Estimates, from a fitted model

# ML-estimated bulk modulus [GPa]; ML-estimated Debye temperature [K]
Ti<sub>0.9</sub>Zr<sub>0.1</sub> | 101 360
TmOF | 144 400
Zr2RhOsBi2 | 136 230
In<sub>1.97</sub>Yb<sub>0.03</sub>O<sub>3</sub> | 180 420
La<sub>3</sub>Fe<sub>3</sub>Sb<sub>7</sub> | 74 240
K2Ca(GeO3)2 [R-3m] | 64 400
NdMnAsO<sub>0.86</sub>F<sub>0.14</sub> | 75 280
Pr<sub>0.32</sub>Gd<sub>0.68</sub>Co<sub>2</sub>Ga<sub>2</sub> | 97 310
Sb<sub>1.9</sub>P<sub>0.1</sub>O<sub>3</sub> | 32.7 250
Zr2AlN | 157 540
CaB2 | 120 800
Mn<sub>3</sub>Si<sub>5</sub> | 154 730
K<sub>0.97</sub>Na<sub>0.03</sub>TmS<sub>2</sub> | 48.6 290
Li2InScO4 [P-3m1] | 114 550
AuVO4 | 41.0 250
SmCoPb<sub>5</sub> | 54 140
Cu2PdF8 | 41.5 300
TiNbAlGa | 136 460
W3Ga | 278 410
InGe | 48.5 200
Nb<sub>2</sub>As<sub>0.77</sub>P<sub>0.23</sub>C | 219 520
La<sub>4</sub>Co<sub>4</sub>Sb<sub>0.8</sub>Bi<sub>0.2</sub> | 54 200
Sr5La6O14 | 96 360
RbTi4InO4 [I41/a] | 115 400
Au0.16Pd0.84Te2 | 63 210
BaNi<sub>2</sub>As<sub>1.83</sub>P<sub>0.17</sub> | 67 240
Ti0.6W0.4C | 306 730
MgAu<sub>2</sub>C<sub>4</sub>N<sub>4</sub> | 19.8 200
Gd<sub>2</sub>Pd<sub>2</sub>O<sub>7</sub> | 193 440
P<sub>3</sub>Ru [Im-3] | 166 570
Ni3Sb2 [Ibam] | 131 300
NaEu(FeP)<sub>4</sub> | 76 380